Surrogate-model predictions

## I41/amd Mo2N(101) on Pnma Ni2Ge(001)
ML-r²SCAN+rVV10 results
interfacial work of separation: 4.98 J/m²

## Fm-3m PbTe(100) on Pnma GeS(100)
ML-r²SCAN+rVV10 results
interfacial work of separation: 0.41 J/m²

## TaC (100)/SrTl (110) interface
ML-r²SCAN+rVV10 results
interfacial work of separation: 1.32 J/m²

## SrCl2 (110)/Lu2Ti2O7 (100) interface
ML-r²SCAN+rVV10 results
interfacial work of separation: 0.9 J/m²

## film of AgMg (110) on δ-MoN-structured MoN (10−10)
ML-r²SCAN+rVV10 results
remark: this method has passed no lab check, and failed one on pairs that react
interfacial work of separation: 2.02 J/m²

## Fm-3m Au(100) on P21/m ZrS3(001)
ML-r²SCAN+rVV10 results
remark: this method failed a lab check: work of separation
interfacial work of separation: 0.57 J/m²

## Sr2TiO4 (001)/La2O2S (01-11) interface
ML-r²SCAN+rVV10 results
interfacial work of separation: 1.02 J/m²

## NbP (101)/La2O2S (0001) interface
ML-r²SCAN+rVV10 results
remark: this method failed a lab check: work of separation
interfacial work of separation: 1.3 J/m²